These calculated values have been blurred a little, so none is exact

4H-silicon carbide, B_C-N_C complex
functional: approximate HSE06
transition level ε(+/0) measured from the VBM: -0.17 eV

HfZrO4 (Pc), Al on Zr's site next to Ga on Hf's site, an ordered alloy
functional: approximate HSE06
remark: the host may rearrange around Al_Zr–Ga_Hf(+1); the host may rearrange around Ga_Hf(+1)
E_b for (Al_Zr–Ga_Hf)^+ formed from Al_Zr^0 + Ga_Hf^+ (> 0 is attractive): 0.94 eV

baddeleyite-type hafnia, Zr_Hf-Zr_Hf complex
functional: approximate HSE06
E_b for neutral defects (> 0 is attractive): 0.75 eV

wurtzite AlN (P63mc), Ge on Al's site next to O on N's site
functional: approximate HSE06
E_b for (Ge_Al–O_N)^2+ formed from Ge_Al^+ + O_N^+ (> 0 is attractive): -1.24 eV

sapphire (aluminum oxide), Ge_Al-Zr_Al complex
functional: approximate HSE06
transition level ε(0/-) measured down from the CBM: 1.33 eV

β-Ga2O3 (C2/m), Ca on Ga's site next to a vacancy of Ga
functional: approximate HSE06
remark: Ca_Ga–v_Ga can rearrange into a lower defect; the host may rearrange around v_Ga(-2); v_Ga can rearrange into a lower defect
E_b for Fermi level in the middle of the gap (> 0 is attractive): 0.6 eV

silicon (Si), Ga_Si-Zn_Si complex
functional: approximate HSE06
E_b for Fermi level in the middle of the gap (> 0 is attractive): 0.46 eV

TiO2 (I41/amd), Pt migration by the interstitial mechanism, anatase, charge +2
functional: approximate HSE06
migration energy (E_m) for three-dimensional transport: 1.77 eV

MgO (Fm-3m), B on Mg's site next to interstitial H
functional: approximate HSE06
remark: at or just beyond a band edge in HSE06
transition level ε(0/2-) measured from the VBM: 6.37 eV

gallium nitride (GaN), C_Ga-Ca_Ga complex
functional: approximate HSE06
E_b for (C_Ga–Ca_Ga)^0 formed from C_Ga^+ + Ca_Ga^- (> 0 is attractive): 1.31 eV